Task: estimate the ML-RPBE result for the (001) surface of CrNiC in Pmc21.
Answer: ΔE_H (RPBE) -0.4 eV

Q: What does ML-r2SCAN+rVV10 give for the (11-20) ordered K0.5Na3.5BiSe2.5S2.5 surface in #160?
A: The surface energy is 0.4 J m⁻².

Task: estimate the ML-DFT-r2SCAN result for Mg2Fe3B5Pd5 in #99.
Answer: bulk modulus K 167 GPa

Q: What does ML-r2SCAN, quasi-harmonic to first order give for Y2Pd2Hg in #71?
A: The direction-averaged linear expansion coefficient α_L(300 K) computed with the r2SCAN functional is 14 ppm/K.

Task: estimate the ML-r2SCAN with HSE06 band edges result for Zn-site Li in BaZn(CO3)F2 in #176 (remark: further charges may be stable).
Answer: (1-/0) level relative to the valence band maximum 1.7 eV

Q: What does ML-DFT-r2SCAN give for Mg2Sc3VB2S10 in R3?
A: The estimated bandgap energy is 0.5 eV.

Q: What does ML-DFT-HSE06 give for amorphous As70Y16La14 oxide (remark: a learned potential made the glass)?
A: The estimated band gap E_g including band-tail states is 4.7 eV.

Task: estimate the ML-r2SCAN with HSE06 band edges result for Se on F's site in Cs3(BF4)F2 in Cmc21 (remark: further charges may be stable).
Answer: (0/1+) level relative to the valence band maximum 3.0 eV

Q: What does ML-DFT-r2SCAN give for RbZnSb in #194?
A: The low-frequency dielectric constant is 12.

Q: What does ML-DFT-HSE06 give for Se-site Cl in Zn3BeSe4 in #160 (remark: further charges may be stable)?
A: The (0/1+) level relative to the valence band maximum is 2.7 eV.

Task: estimate the ML-DFT-r2SCAN result for Rb2BaHfO4 in #156.
Answer: hole effective mass 4 m_0

Task: estimate the ML-DFT-r2SCAN result for the (2 4 -1) V5W2Mo4 surface in #12.
Answer: vacuum work function 4.4 eV